crystal	space group	theory	result
MgP2 (magnesium phosphide)	No. 64	ML-r²SCAN+rVV10 shifted to the HSE06 gap	birefringence at 589 nm 0.40
Ag3SnF5 (silver tin fluoride)	No. 140	ML-r²SCAN shifted to the HSE06 gap	birefringence at 589 nm 0.035
YAuSb2 (yttrium gold antimonide)	No. 129	ML-r²SCAN	reflectance (550 nm) 57.2 %
cubic VIr3(111) on top of tetragonal NbRu(101)	-	ML-r²SCAN+rVV10	shortest distance across 2.57 Å
Nb3Mn intermetallic	No. 63	ML-r²SCAN	absorption of a small sphere in water (700 to 1350 nm) 3.20 μm²/μm³
Cs4La3YS8 (cesium lanthanum yttrium sulfide)	No. 166	ML-r²SCAN with spin–orbit coupling	valence spin splitting 0.00 meV
Mg2CaCo	Pnma	ML-r²SCAN	least unscreened plasma energy over polarisations 2.10 eV
SrZr4CuRe2Rh2	No. 26	ML-GGA-PBEsol	volume 19.1 Å³ per atom
Y2ZnTiO6 (yttrium zinc titanium oxide)	No. 146	ML-r²SCAN	predicted least direct gap with spin-orbit coupling 3.81 eV
CuNb(PO4)2	No. 11	ML-r²SCAN	predicted gap slope with log volume 0.39 eV
Ca2AgScSe4 (calcium silver scandium selenide)	No. 10	ML-HSE	predicted least direct gap with spin-orbit coupling 1.54 eV
LaNi2P2 (lanthanum nickel phosphide)	No. 129	ML-r²SCAN	elastic constant (C33) 223 GPa
Zr3AsSe7	No. 15	ML-r²SCAN+rVV10 and r²SCAN	strongest infrared line 150 cm-1
B3In2O4	P2/c	ML-r²SCAN	net magnetic moment 0.000 μB per atom
Co3SnC2 (cobalt tin carbide)	No. 194	ML-r²SCAN	elastic constant (C33) 301 GPa
(NH4)2Pb2BiSe3F3	No. 160	ML-HSE	predicted least direct gap 2.64 eV